Machine-learning estimates, not calculations

ML-estimated HSE06 gives a complex of boron at a hafnium site and molybdenum replacing a hafnium atom in polar orthorhombic HfO2 a binding energy with the Fermi level at the conduction band's bottom of -1.13 eV.